Surrogate-model predictions

| Compound | Functional | Remark | Work of separation [J/m²] |
|---|---|---|---|
| CsCl-type TmTl (100)/perovskite YScO3 (100) stack | ML-r²SCAN+rVV10 | this method failed a lab check: work of separation | 2 |
| fcc Al (111)/TaN (10-10) (P-62m) stack | ML-r²SCAN+rVV10 | - | 3.3 |
| Pn-3m Cu2O(111) on R-3 CaSnF6(11-20) | ML-r²SCAN+rVV10 | - | 0.9 |
| cubic LaRh2 (111)/B2 VTc (111) stack | ML-r²SCAN+rVV10 | - | 3.6 |
| P63/mmc Co(0001) on Pm-3m FeCo(110) | ML-r²SCAN+rVV10 | - | 4.9 |
| Pm-3m SrMg(111) on P4/mbm Nb3B2(100) | ML-r²SCAN+rVV10 | - | 2.5 |
| Pbam Y4C5(010) on P21/m ZrSe3(001) | ML-r²SCAN+rVV10 | this method failed a lab check: work of separation | 1.9 |
| WC-type MoP (10-10)/X1-La2SiO5 (100) stack | ML-r²SCAN+rVV10 | this method failed a lab check: work of separation | 1 |
| monoclinic HfS3 (001)/orthorhombic CsCuO (100) stack | ML-r²SCAN+rVV10 | - | 0.4 |
| Fm-3m Pd(110) on Fm-3m LiH(100) | ML-r²SCAN+rVV10 | this method failed a lab check: work of separation | 2 |
| Be(0001) on HfSiO4(101) (zircon structure) | ML-r²SCAN+rVV10 | this method failed a lab check: a work of adhesion's change between two substrates | 1 |
| hcp Er (10-10)/trigonal CaZn2P2 (0001) stack | ML-r²SCAN+rVV10 | this method failed a lab check: work of separation | 2.4 |